Estimated by a model fitted to DFT

- Si [Fd-3m], migration of interstitial Ag, diamond-cubic, charge 0: ML-predicted r2SCAN hopping barrier for long-range diffusion 0.4 eV
- 4H-SiC, Zn_C + V_C complex in the +2 charge state: estimated r2SCAN hopping barrier for long-range diffusion 4.32 eV
- Al2O3, substitutional Lu on the Al sublattice diffusing with a Al vacancy carrying total charge -3, corundum: estimated r2SCAN migration barrier 2.55 eV
- ZnO, Zn-site Nb with an adjacent Zn vacancy, q = +1, wurtzite: estimated r2SCAN rate-limiting migration barrier 1.92 eV
- HfO2 [Pca21], -1 state of vacancy-mediated N_O (V_O partner), polar orthorhombic: estimated r2SCAN energy barrier for diffusion (excluding formation) 2.55 eV